In0.75Ga0.25As/Al0.5625Ga0.4375As0.375Sb0.625, (001) orientation, at the in-plane lattice constant of GaAs0.25Sb0.75 / ML-HSE06 + spin-orbit coupling (remark: this method failed a lab check) / valence band step from Al0.5625Ga0.4375As0.375Sb0.625 to In0.75Ga0.25As -0.21 eV
Si/Si0.15625Ge0.84375, (001) orientation, at the in-plane lattice constant of Si / ML-HSE06 + spin-orbit coupling (remark: this method failed a lab check) / valence band step from Si0.15625Ge0.84375 to Si -0.88 eV
GaAs0.125P0.875/GaAs0.5625Sb0.4375, (110) orientation, at the in-plane lattice constant of GaAs / ML-HSE06 + spin-orbit coupling (remark: this method failed a lab check) / valence band step from GaAs0.5625Sb0.4375 to GaAs0.125P0.875 -0.89 eV
In0.8125Al0.1875As/In0.125Al0.875As0.8125Sb0.1875, (110) orientation, at the in-plane lattice constant of InAs0.75P0.25 / ML-HSE06 + spin-orbit coupling (remark: this method failed a lab check) / valence band step from In0.125Al0.875As0.8125Sb0.1875 to In0.8125Al0.1875As -0.02 eV
In0.625Ga0.375P/Al0.25Ga0.75As on GaAs(001) / ML-HSE06 + spin-orbit coupling (remark: this method failed a lab check) / valence band step from Al0.25Ga0.75As to In0.625Ga0.375P -0.28 eV
In0.375Ga0.625As0.9375Sb0.0625/ZnS0.25Se0.75 on Al0.4375Ga0.5625As(001) / ML-HSE06 + spin-orbit coupling (remark: this method failed a lab check) / valence band step from ZnS0.25Se0.75 to In0.375Ga0.625As0.9375Sb0.0625 1.25 eV
Al0.5Ga0.5P/Al0.125Ga0.875As, (001) orientation, at the in-plane lattice constant of GaAs / ML-HSE06 + spin-orbit coupling (remark: this method failed a lab check) / valence band step from Al0.125Ga0.875As to Al0.5Ga0.5P -0.54 eV
GaAs/Al0.0625Ga0.9375P, (001) orientation, at the in-plane lattice constant of GaAs / ML-HSE06 + spin-orbit coupling (remark: this method failed a lab check) / valence band step from Al0.0625Ga0.9375P to GaAs 0.31 eV
GaAs0.125P0.5Sb0.375/Al0.625Ga0.375As0.4375Sb0.5625 on GaAs(001) / ML-HSE06 + spin-orbit coupling (remark: this method failed a lab check) / valence band step from Al0.625Ga0.375As0.4375Sb0.5625 to GaAs0.125P0.5Sb0.375 -0.13 eV
AlAs0.4375Sb0.5625/In0.375Al0.625As, (110) orientation, at the in-plane lattice constant of AlP / ML-HSE06 + spin-orbit coupling (remark: this method failed a lab check) / valence band step from In0.375Al0.625As to AlAs0.4375Sb0.5625 0.48 eV
Zn0.3125Cd0.5Mg0.1875Se/In0.75Al0.25As on AlAs0.55Sb0.45(110) / ML-HSE06 + spin-orbit coupling (remark: this method failed a lab check) / valence band step from In0.75Al0.25As to Zn0.3125Cd0.5Mg0.1875Se -1.00 eV
Hg0.0625Cd0.8125Mg0.125S0.125Se0.875/MgSe, (001) orientation, at the in-plane lattice constant of ZnTe / ML-HSE06 + spin-orbit coupling (remark: this method failed a lab check) / valence band step from MgSe to Hg0.0625Cd0.8125Mg0.125S0.125Se0.875 0.63 eV